The following values are all machine-learning estimates of the named functional's results, rather than calculations or measurements. Some random noise has been added.

The table lists the ML-HSE06 hybrid DFT complex binding energy (neutral pair from neutral constituents, energy released on pairing) for Ga on Ti's site next to interstitial O in anatase TiO2 (I41/amd) as 0.08 eV.
Note that the ML-r2SCAN+rVV10 work of separation after relaxation for the Ru (0001)/PbO (001) (litharge type) interface after the addition of oxygen at 0.20 monolayer coverage (remark: this method failed a lab check: a work of adhesion's change between two substrates) is 0.83 J/m2.
Within ML-HSE06 hybrid DFT, the trap binding energy (last interstitial only, all species neutral, positive if trapped) for interstitial silver held at a monovacancy with two Sn substituted in its first shell in Ge comes to about 2.5 eV.
For the separation energy per unit area (after relaxation, impurity kept on the side that minimizes the energy) for the K (110)-on-B-ended Ta2B (001) (CuAl2 type) interface carrying chromium at a dose of 4.5e14 cm^-2 (remark: this method has passed no lab check, and failed one on pairs that react), the ML-r2SCAN+rVV10 value is 1.20 J/m2.
ML-HSE06 hybrid DFT predicts the interstitial trapping energy (energy before capture minus energy after, neutral charge states throughout) for interstitial tungsten bound to a cluster of one In substituted next to a vacancy in diamond-cubic germanium to be 2.5 eV.
The ML-HSE06 hybrid DFT data give the incremental interstitial binding energy for the complex formed when the boron interstitial joins the vacancy-dopant cluster B4V in diamond-cubic Ge (Fd-3m) (remark: all defects neutral) as 4.3 eV.
In ML-HSE06 hybrid DFT, the binding energy of the complex (neutral pair from neutral constituents, > 0 is attractive) associated with an As-site vacancy next to an O interstitial defect in cubic BAs (No. 216) is 4.03 eV.
At the ML-r2SCAN meta-GGA level, the interface segregation energy (referenced to the dopant inside the semiconductor, negative if the best interface site attracts it) for the B_Si substitutional defect at the junction of Sc and SiGe (001) (remark: an idealized interface) is -0.75 eV.
When a nearest-neighbor Zr_{Si}–Cd_{Si} pair in elemental silicon is treated with ML-HSE06 hybrid DFT, the binding energy Eb (positive = bound) for neutral pair from neutral constituents is 0.92 eV.
For the binding energy (positive if they attract) (between neutral defects) for the complex formed by germanium-site vanadium and germanium-site cobalt in zinc blende Si$_{0.5}$Ge$_{0.5}$ (F-43m, alloy with ordered site occupancy), the ML-HSE06 hybrid DFT value is 1.6 eV.
For chromium at an interstitial site sitting between the NbN film and the Si (001) surface (remark: an idealized interface), we find the ML-r2SCAN meta-GGA segregation energy (negative when the best interface site is more stable than a site inside the semiconductor) to be -2.0 eV.
The ML-r2SCAN meta-GGA functional places the solute segregation energy (energy with the dopant at its preferred interface site less that with it in the semiconductor) for interstitial lithium at the Sn/Si (001) interface (remark: an idealized interface) at about -1.2 eV.
Our ML-r2SCAN meta-GGA estimate of the work of separation for the Sb (0001)/Sc2O3 (110) (bixbyite type) junction incorporating an amount of silicon equivalent to 0.88 ML (remark: not checked against measurements) is 0.4 J/m2.
When CuPd (110) on GeO2 (110) (rutile structure) with boron at a coverage of 0.38 ML between them (remark: this method failed a lab check: a work of adhesion's change between two substrates) is treated with ML-r2SCAN+rVV10, the relaxed work of separation is 1.7 J/m2.
In the case of the Nb (110)/Nb2O5 (111) (B-type pentoxide type) junction incorporating an amount of carbon equivalent to 0.62 ML (remark: not checked against measurements), the relaxed work of separation (impurity left on the energetically preferred surface) from ML-r2SCAN meta-GGA is 1.96 J/m2.
